Estimates, from a fitted model

Columns: ML-estimated static dielectric constant; ML-estimated enthalpy of formation [eV/atom]; ML-estimated highest optical mode frequency [THz]; ML-estimated thermal conductivity [W/(m K)]
orthorhombic RbAsH2O4: 6.0 -1.53 65.9 1.31
Na3VO4: 6.9 -2.31 25.8 2.62
YTaSiO6 [Pbcn]: 17 -3.41 30.9 3.29
CaNdO3: 21 -3.32 18.5 2.82
Cs2.7Rb0.3Sb2Cl9: 12 -1.59 9.28 0.378
Sr2PrCe0.018Nb0.01Ta0.99O6.036: 30 -3.42 23.1 1.73
Cu2P6: 12 -0.16 14.9 6.4
Ge0.2Si0.8O2: 5.1 -2.92 35.2 4.09
K1.62Na0.38MgC2O6: 6.3 -2.15 43.0 2.12
CoBr [F-43m, no. 216]: 7.0 -0.48 7.17 3.47
La6Zn4O13 [I-43m, no. 217]: 23 -3.05 19.0 2.66
Li1.56Na1.56AsO4: 7.0 -2.09 26.7 2.92
Ta2ZrNiO8: 26 -2.96 26.4 2.75
LiGe2BiO6 [R3c, no. 161]: 17 -1.79 26.8 1.77
K4H6PdW2O13: 7.3 -1.67 68.0 1.05
LuCrTe3: 18 -0.92 6.56 1.26